Rough figures, taken from calculations and perturbed at random

compound & symmetry & system & method & remark & result \\
\hline
monoclinic ZrO2 & - & nearest-neighbour pair of one Ti atom in place of a host Zr atom and N substituting for O & approximate HSE06 & - & binding energy (positive if they attract) (between neutral defects) 0.37 eV \\
α-quartz SiO2 & P3221 & complex of carbon substituting for oxygen and a Ga_Si substitution & approximate HSE06 & C_O–Ga_Si(+3) can rearrange into a lower defect; C_O–Ga_Si(+3) may not be converged; C_O–Ga_Si can rearrange into a lower defect; the host may rearrange around C_O–Ga_Si(+3) & equilibrium binding energy at the valence band's top 6.15 eV \\
zinc-blende GaSb & F-43m & complex of Zn substituting for Ga and a missing Sb atom & approximate HSE06 & v_Sb can rearrange into a lower defect & neutral complex dissociation energy 1.04 eV \\
A-La2O3 & - & H_i-O_i pair & approximate HSE06 & the host may rearrange around H_i–O_i(-3); H_i–O_i(-3) may not be converged & binding energy (positive if they attract) (H_i(-1) + O_i(-2) → H_i–O_i(-3)) 0.36 eV \\
bixbyite In2O3 & Ia-3 & Hf substituting for In paired with an extra, interstitial O atom & approximate HSE06 & - & binding energy for all-neutral constituents 0.06 eV \\
β-Ga2O3 & C2/m & Mg atom occupying a Ga site beside Mg at a Ga site & approximate HSE06 & - & binding energy in the neutral charge state -0.12 eV \\
B1 MgO & - & N-on-O substitution directly beside an empty Mg lattice site & approximate HSE06 & N_O–v_Mg can rearrange into a lower defect & energy lowering upon pairing, N_O(+1) + v_Mg(-2) → N_O–v_Mg(-1) 1.8 eV \\
alpha-BeO & - & vacant oxygen site beside an oxygen vacancy & approximate HSE06 & - & fixed-charge binding energy for v_O(0) + v_O(0) → v_O–v_O(0) 0.55 eV \\
silicon & - & Se on Si's site next to interstitial F & approximate HSE06 & - & binding energy when E_F lies at the conduction band's bottom 0.69 eV \\
polar orthorhombic HfO2 & Pca21 & F_O-Y_Hf pair & approximate HSE06 & - & binding energy of the complex formed via F_O(-1) + Y_Hf(-1) → F_O–Y_Hf(-2) 0.64 eV \\
cubic diamond (C) & - & N_C-H_i pair & approximate HSE06 & - & fixed-charge binding energy (q = +1) 1.2 eV \\
quartz-type GeO2 & - & O vacancy paired with the N-on-O substitution at nearest-neighbour distance & approximate HSE06 & N_O–v_O(+1) has rearranged away from the named sites & binding energy (attraction positive) for N_O(0) + v_O(+1) → N_O–v_O(+1) 2.61 eV \\
cubic BN & - & substitutional C on the N site in the first coordination shell of the B monovacancy & approximate HSE06 & C_N–v_B can rearrange into a lower defect & reaction energy gain for C_N(-1) + v_B(0) → C_N–v_B(-1) 1.5 eV \\
wurtzite ZnO & - & vacancy on the O sublattice adjacent to In at a site normally held by Zn & approximate HSE06 & - & binding energy at E_F = the conduction band's bottom 0.22 eV \\
θ-Al2O3 & - & Ga on Al's site next to Ga on Al's site & approximate HSE06 & - & binding energy for all-neutral constituents 0.09 eV \\
4H-SiC & - & one C atom in an interstitial position directly beside an extra H atom between lattice sites & approximate HSE06 & - & binding energy associated with C_i(0) + H_i(-1) → C_i–H_i(-1) 1.9 eV \\
wurtzite GaN & - & P_N-F_i pair & approximate HSE06 & F_i can rearrange into a lower defect & charge-neutral pair binding energy 0.62 eV \\
bixbyite Sc2O3 & - & N_O-N_O pair & approximate HSE06 & - & pair binding energy (N_O(0) + N_O(+1) → N_O–N_O(+1)) 3.18 eV \\
rutile TiO2 & - & first-neighbour pair formed by the Ga-on-Ti substitution and a vacancy on the O sublattice & approximate HSE06 & sensitive to the host's soft mode & binding energy (positive if they attract) (between neutral defects) 3.46 eV \\
bixbyite Y2O3 & - & F on O's site next to interstitial O & approximate HSE06 & the host may rearrange around F_O–O_i(0) & binding energy (positive if they attract) (between neutral defects) 3.04 eV \\
2H-MoS2 & - & Ta on Mo's site next to interstitial H & approximate HSE06 & - & fixed-charge binding energy (q = 0) 0.58 eV \\
rhombohedral perovskite LaAlO3 & - & substitutional N on the O site with Mg on the Al sublattice as its nearest neighbour & approximate HSE06 & - & binding energy (Fermi level at mid-gap) -0.67 eV \\
Hf0.5Zr0.5O2 in hafnia's polar orthorhombic form, with Hf and Zr in alternate (001) planes & - & Ga-on-Hf substitution with C substituting for O as its nearest neighbour & approximate HSE06 & - & fixed-charge binding energy (q = -3) -0.06 eV \\
zinc-blende CdTe & F-43m & As at a Te site beside Ag on the Cd site & approximate HSE06 & the host may rearrange around Ag_Cd–As_Te(0) & neutral-state association energy 0.73 eV \\